Estimates, from a fitted model

# ML-estimated a lattice parameter [Angstrom]; ML-estimated bulk modulus B [gigapascals]; ML-estimated thermal conductivity [W/(m K)]; ML-estimated formation enthalpy [eV/atom]
C14 Ru2Yb: 6.27, 170, 13.3, -0.25
Nb0.67Ti0.33 (Im-3m): 3.32, 145, 17.0, -0.03
AsLiN2 (I-42d): 4.67, 108, 24.1, -0.33
Li1.94In1.377Ge0.153Ag0.53 (F-43m): 9.2, 43.9, 24.5, -0.32
GdNiAl4Si2 (R-3m): 4.06, 94, 21.9, -0.53
Li3NdAs2 (P-3m1): 4.25, 53, 2.92, -1.10
Ba2NiGe2O7 (P-421m): 8.1, 90, 2.53, -2.40
Tl2HfF6 (P-3m1): 5.80, 25.2, 0.99, -3.04
SbO (Fm-3m): 5.05, 61, 19.1, -1.12
Cs3Sr3GaAs4 (P63mc): 10.6, 25.5, 0.69, -0.90
Dy7FeI12 (R-3): 12.8, 21.0, 0.62, -1.36
Na3TlF6 (Fd-3): 8.9, 40.9, 2.10, -2.57
Zr2Pd2Al (P42/mnm): 7.3, 138, 11.7, -0.79
Cs2LiSmF6 (Fm-3m): 8.3, 36.7, 0.95, -3.62
AsCo2Ni (I4/mmm): 5.91, 175, 8.9, -0.18
F4KTb (P-6): 6.6, 65, 3.11, -4.01
Li5ClO6 (P3112): 6.4, 53, 2.38, -1.60
Tm2BiCl2 (I4/mmm): 4.82, 38.3, 7.6, -1.78
CsS13 (Fm-3c): 13.6, 9.9, 1.17, -0.21
B2Pd5As (I4/mcm): 7.3, 174, 15.8, -0.34
KTa0.94Nb0.06O3 (Pm-3m): 3.99, 185, 10.5, -2.93
Sn0.7Ti0.5616Fe0.3744Si0.364 (Pm-3m): 6.9, 121, 3.33, -0.41
SmCu6.27Al5.73 (I4/mmm): 7.4, 112, 36.4, -0.33
CsCuF2.94Cl0.06 (I4/mcm): 7.5, 30.5, 1.09, -2.36
RbLi2Si17 (Fd-3m): 13.4, 83, 9.3, -0.07
As10Au7Br (P-31m): 8.2, 71, 0.99, -0.05
SrH2O1.8Te0.2 (P-3m1): 5.61, 35.2, 2.66, -1.88
ErZn2NbO6 (R3): 5.54, 161, 2.15, -2.75
CaCd6 (Pm-3m): 7.3, 48.9, 45.1, -0.20
CeAlS2O (P4/nmm): 4.64, 94, 1.94, -2.52
LuMn6Ga0.04Ge5.96 (P6/mmm): 5.18, 135, 4.50, -0.29
SrCo3Mo (Pm-3m): 5.03, 113, 8.7, 0.09